# Neural-network predictions for materials that may not exist (not calculations)

MnAlSi [P3212] | ML-r2SCAN meta-GGA | static dielectric constant: 46
AcGa(PO4)2 [P-3] | ML-r2SCAN meta-GGA | static dielectric constant: 13
Ag2AsOF5 [Imm2] | ML-r2SCAN meta-GGA | static dielectric constant: 6.4
triclinic Gd5Mo2O12 [No. 2] | ML-r2SCAN+U+rVV10, with HSE06's ε∞ | static dielectric constant: 19
Ba3Y2AgPO9 [P21/c] | ML-r2SCAN, with HSE06's ε∞ | static dielectric constant: 20
orthorhombic LaInS3 [No. 62] | ML-r2SCAN meta-GGA | static dielectric constant: 23
BaCa2GaO4F [I4/mcm] | ML-r2SCAN meta-GGA | static dielectric constant: 14
KPaBr6 [R-3m] | ML-r2SCAN+rVV10 | static dielectric constant: 7